To the reader: each result here is what a machine-learned model estimates the named functional would give, not a calculation or measurement. Some random noise has been added.

For a layer of TiN(001) on a substrate of baddeleyite-type HfO2(111) with 2.1e14 atoms/cm² of Ti sandwiched between them (remark: this method failed a lab check: a work of adhesion's change between two substrates), the film-substrate work of separation (including relaxation, with the impurity remaining on the surface where it is more stable) at the ML-predicted r2SCAN+rVV10 level of theory is 1.2 J/m².
For the Sn(100)/KCl(001) (rock salt structure) stack with 1.17 ML of B between the layers (remark: not checked against measurements), the ML-predicted r2SCAN work of separation after relaxation is 0.0 J/m2.
Evaluating the relaxed work of adhesion for Cd(0001) on matlockite-type LaOBr(001) with 1.7 atoms/nm² of Al where the two meet (remark: not checked against measurements) with ML-predicted r2SCAN gives about 0.13 J/m².
Q: What is the ML-predicted r2SCAN+rVV10 relaxed work of separation (impurity left on the energetically preferred surface) for the Pb(111)-on-Hf-ended HfB2(0001) (aluminium diboride structure) interface carrying S at 0.43 monolayer coverage (remark: this method has passed no lab check, and failed one on pairs that react)? A: 1.1 J/m2.
